# Machine-learning estimates for possibly hypothetical materials

With ML-r2SCAN, we obtain for Y3Au2Mg4 [C2/m, no. 12] a hydrostatic bulk modulus of 57 GPa.

With ML-r2SCAN, we obtain for Ba3Pd2Zn3 [P-62c, no. 190] a hydrostatic bulk modulus of 35 GPa.

With ML-r2SCAN, we obtain for Zn2MgAl9 [P4/mmm, no. 123] a hydrostatic bulk modulus of 84 GPa.

With ML-r2SCAN+U, we obtain for C4H6K2MoO11 [P21] a hydrostatic bulk modulus of 23 GPa.

With ML-r2SCAN, we obtain for ZnFeCo3C [P6/mmm, no. 191] a hydrostatic bulk modulus of 197 GPa.

With ML-r2SCAN, we obtain for AgAs2O6 [C2/c] a hydrostatic bulk modulus of 43 GPa.

With ML-r2SCAN, we obtain for Ni2Pd3Cu [P-1, no. 2] a hydrostatic bulk modulus of 180 GPa.

With ML-r2SCAN, we obtain for CoIn3 [Pnma, no. 62] a hydrostatic bulk modulus of 73 GPa.

With ML-r2SCAN, we obtain for Mn2Se [P3m1, no. 156] a hydrostatic bulk modulus of 37 GPa.

Calculations on Ta2NO7F [Cmmm, no. 65] with ML-r2SCAN yield a hydrostatic bulk modulus of 154 GPa.

With ML-r2SCAN+rVV10, we obtain for K2In7Bi [P4mm, no. 99] a hydrostatic bulk modulus of 32 GPa.

Calculations on Mg6Sc4In5Ag8Ge5Pd12 [Pmm2] with ML-r2SCAN yield a hydrostatic bulk modulus of 106 GPa.